Estimates, from a fitted model

compound | ML-estimated lattice parameter [Å]
tetragonal Eu₀.₀₄Ca₀.₉₆Cu₁.₇₅P₂ (#139): 3.980
BaSn2.6In0.4 (P63/mmc): 8.33
cubic La₀.₂Yb₀.₁₉₂Pr₀.₂Dy₀.₂Y₀.₂Zr₀.₀₀₈B₆ (#221): 4.913
cubic CuCr₁.₃₂Sn₀.₆₈S₄ (#227): 10.17
tetragonal DyAgTe₂ (#129): 6.80
tetragonal GdNi₄ (#87): 5.307
Na0.94Ti0.15Ni0.85O2 (R-3m): 3.941
hexagonal La₃Mo(ClO₂)₃ (#176): 9.25
Sr2MnCu2P2O2 (I4/mmm): 4.071
perovskite RbCuF₃ (#140): 6.105
cubic ZrBIr₃ (#221): 4.238
Tb5AgSe8 (I-43d): 10.13
Co2SnC (P63/mmc): 3.531
tetragonal MgH₆C₂ (#136): 5.686
tetragonal Sm₄Si₂Se₃O₇ (#141): 9.59
LaNi0.42Pd0.42Bi2.04 (P4/nmm): 5.068
hexagonal NbGe₁.₉₂Ni₀.₀₈ (#180): 5.210
Cs6Mg16Au7 (Fm-3m): 8.59
hexagonal Pd₂Cd (#194): 3.991
CsCa0.97Tm0.03Br3 (Pm-3m): 6.153
cubic MnSbS₂ (#225): 5.511
KTePd (P63/mmc): 4.458
cubic AsPt (#225): 4.539
tetragonal TbTaAs₂ (#129): 3.857